According to ML-r2SCAN+rVV10, CeSeI (Pbca) (300 K) has a frequency below which heat is carried (90%) of 121 cm-1. At the ML-DFT (r2SCAN) level, PtPdNb (I4mm) shows an interband ε2 (0.5 eV) of 19. At the ML-HSE06+SOC level, Ga0.3125In0.6875As/Zn0.375Cd0.25Mg0.375Se, strained to InP (001) shows an estimated first layer's gap of 0.48 eV. At the ML-DFT (r2SCAN) level, Pd3Al3NbZrCa (I4mm) shows a cohesive energy with spin-orbit coupling of 4.8 eV/atom. At the ML-DFT (r2SCAN) level, Sr3RbSbO6 (Ibam) (300 K) shows a frequency below which heat is carried (50%) of 54 cm-1. According to ML-DFT (r2SCAN), Zr2AuAl (Pmmm) has a least unscreened plasma energy over polarisations of 3.7 eV. According to ML-hybrid DFT (HSE06), AgPBr (R-3m) has an estimated band gap with spin-orbit coupling of 1.3 eV. At the ML-hybrid DFT (HSE06) level, SnTlClF2 (P2_1/m) shows an estimated least direct gap with spin-orbit coupling of 3.9 eV.